Note: every value here is a machine-learned estimate of the named method's result; none was calculated or measured. Some random noise has been added.

What does surrogate HSE give for the pair binding energy (> 0 is attractive) for neutral defects of Zn on Ge's site next to interstitial Hf in zinc-blende SiGe (F-43m, an ordered alloy)? 2.32 eV.
The entry for Zr2Si (relaxed from COD 2310931) on Ge(100) with Cu at an interstitial site at the interface (remark: an idealized interface) records the surrogate r²SCAN bulk-to-interface segregation energy as -2.09 eV.
Note on the bismuth–copper complex (Bi_W–Cuᵢ) in 2H-WS₂: complex binding energy (neutral pair from neutral constituents, positive = bound) with surrogate HSE is 1.55 eV.
Applied to the Au(111)/Pt-terminated PtCoO2(0001) boundary decorated with Cl at 6.3 atoms per nm² (remark: this method has passed no lab check, and failed one on pairs that react), surrogate r2SCAN+rVV10 gives the relaxed work of separation (impurity left on the energetically preferred surface) as 0.2 J m⁻².
The surrogate r2SCAN+rVV10 value of the work of separation (relaxed, with the impurity staying on whichever surface gives the lower energy) for the Pb(001)/Mo2C(101) boundary decorated with B at a dose of 7.1e14 cm^-2 (remark: this method has passed no lab check, and failed one on pairs that react) is 1.6 J m⁻².
For substitutional Sb on the S site with Si occupying one S site as its nearest neighbour in 1L WS2, the binding energy (separated minus paired, all defects neutral) expected from surrogate HSE is 0.6 eV.
The short answer is that the surrogate HSE pair binding energy (neutral pair from neutral constituents, isolated defects minus complex) for a complex of a N interstitial defect and Si incorporated on the Zr sublattice (N_i–Si_Zr) in monoclinic ZrO2 (P21/c) is about 0.8 eV.
